Surrogate-model predictions

Task: estimate the estimated r2SCAN+rVV10 result for a cubic AcH2 (111)/cubic TiIr3 (111) stack.
Answer: work of interfacial separation 2.8 J m⁻²

Q: What does estimated r2SCAN+rVV10 give for Cmcm YSi(010) on R3m InGaZnO4(11-20) (remark: this method failed a lab check: work of separation)?
A: The work of interfacial separation is 2.7 J m⁻².

Q: What does estimated r2SCAN+rVV10 give for a hexagonal Tm (10-10)/C15 YRh2 (100) stack?
A: The work of interfacial separation is 3.7 J m⁻².

Q: What does estimated r2SCAN+rVV10 give for a β′-TaRu (110)/α-Ti3AlC2 (0001) stack?
A: The work of interfacial separation is 5 J m⁻².

Task: estimate the estimated r2SCAN+rVV10 result for a tetragonal YSi2 (101)/hexagonal Sm (0001) stack.
Answer: work of interfacial separation 2.5 J m⁻²

Task: estimate the estimated r2SCAN+rVV10 result for a hexagonal ZnO (10-10)/monoclinic BiVO4 (110) stack.
Answer: work of interfacial separation 1 J m⁻²

Q: What does estimated r2SCAN+rVV10 give for an AuCu3-type TmIn3 (111)/hexagonal PdTe (0001) stack?
A: The work of interfacial separation is 2.1 J m⁻².

Task: estimate the estimated r2SCAN+rVV10 result for a hexagonal Zr (0001)/hexagonal Ti2InN (0001) stack.
Answer: work of interfacial separation 4 J m⁻²